Surrogate-model predictions

{"formula": "P6/mmm LaZn5(0001) on Fm-3m Ir(100)", "xc": "surrogate r²SCAN+rVV10", "work of separation W_sep [J m-2]": 4.68}
{"formula": "Fm-3m Ir(100) on Pm-3m RuAl(100)", "xc": "surrogate r²SCAN+rVV10", "work of separation W_sep [J m-2]": 5.65}
{"formula": "film of α-Ta(110) on rock-salt CdO(100)", "xc": "surrogate r²SCAN+rVV10", "remark": "this method failed a lab check: work of separation", "work of separation W_sep [J m-2]": 3.76}
{"formula": "film of tetragonal CaO2(001) on thortveitite-type Lu2Si2O7(010)", "xc": "surrogate r²SCAN+rVV10", "work of separation W_sep [J m-2]": 0.99}
{"formula": "film of cubic FeCo(110) on hexagonal Ti(0001)", "xc": "surrogate r²SCAN+rVV10", "work of separation W_sep [J m-2]": 5.51}
{"formula": "film of hexagonal WC(10-10) on cubic KZnF3(110)", "xc": "surrogate r²SCAN+rVV10", "remark": "this method failed a lab check: work of separation", "work of separation W_sep [J m-2]": 0.74}
{"formula": "film of tetragonal Zr5Te4(100) on pyrochlore La2Zr2O7(110)", "xc": "surrogate r²SCAN+rVV10", "remark": "this method failed a lab check: work of separation", "work of separation W_sep [J m-2]": 1.07}
{"formula": "film of ferroelectric orthorhombic ZrO2(100) on tetragonal Ba2HfS4(001)", "xc": "surrogate r²SCAN+rVV10", "work of separation W_sep [J m-2]": 0.99}
{"formula": "Sn-terminated orthorhombic perovskite-type SrSnO3(010) covered by CoAl(110)", "xc": "surrogate r²SCAN+rVV10", "remark": "this method failed a lab check: a work of adhesion's change between two substrates", "work of separation W_sep [J m-2]": 2.13}
{"formula": "film of pyrite-type RuSe2(100) on cubic SrTiO3(100)", "xc": "surrogate r²SCAN+rVV10", "work of separation W_sep [J m-2]": 0.59}
{"formula": "Fm-3m Ag(111) on P63/mmc SrAgP(0001)", "xc": "surrogate r²SCAN+rVV10", "remark": "this method failed a lab check: work of separation", "work of separation W_sep [J m-2]": 1.22}
{"formula": "film of tetragonal BaNb4O6(001) on tetragonal MoSi2(001)", "xc": "surrogate r²SCAN+rVV10", "work of separation W_sep [J m-2]": 1.49}
{"formula": "film of cubic KHgF3(100) on cubic Ar(100)", "xc": "surrogate r²SCAN+rVV10", "work of separation W_sep [J m-2]": 0.15}
{"formula": "P-6m2 MoC(10-10) on I4/mmm Pa(110)", "xc": "surrogate r²SCAN+rVV10", "work of separation W_sep [J m-2]": 5.32}
{"formula": "film of α-Ta(100) on rhombohedral Ti2O3(01-12)", "xc": "surrogate r²SCAN+rVV10", "work of separation W_sep [J m-2]": 2.77}
{"formula": "film of tetragonal SrAu2O4(110) on antifluorite K2S(111)", "xc": "surrogate r²SCAN+rVV10", "work of separation W_sep [J m-2]": 1.28}
{"formula": "P42/mnm CoGa3(001) on F-43m TaRuSb(100)", "xc": "surrogate r²SCAN+rVV10", "remark": "this method failed a lab check: work of separation", "work of separation W_sep [J m-2]": 2.96}
{"formula": "P-3m1 SnS2(0001) on Cmc21 Ag2GeS3(100)", "xc": "surrogate r²SCAN+rVV10", "work of separation W_sep [J m-2]": 0.25}
{"formula": "film of tetragonal Ti5Te4(100) on body-centered tetragonal In(101)", "xc": "surrogate r²SCAN+rVV10", "work of separation W_sep [J m-2]": 0.51}
{"formula": "film of cubic TaN(100) on rock-salt HgPo(110)", "xc": "surrogate r²SCAN+rVV10", "work of separation W_sep [J m-2]": 1.59}
{"formula": "Ni(001) on AlPO4(10−12) (berlinite structure)", "xc": "surrogate r²SCAN+rVV10", "remark": "this method failed a lab check: a work of adhesion's change between two substrates", "work of separation W_sep [J m-2]": 1.11}
{"formula": "R-3m Sb(01-15) on P63/mmc Re(0001)", "xc": "surrogate r²SCAN+rVV10", "work of separation W_sep [J m-2]": 2.21}
{"formula": "film of rhombohedral CaPtF6(01-12) on rhombohedral CuInO2(01-12)", "xc": "surrogate r²SCAN+rVV10", "work of separation W_sep [J m-2]": 0.65}
{"formula": "film of monoclinic Ba2Bi2O5(100) on α-Li3N(11-20)", "xc": "surrogate r²SCAN+rVV10", "work of separation W_sep [J m-2]": 1.14}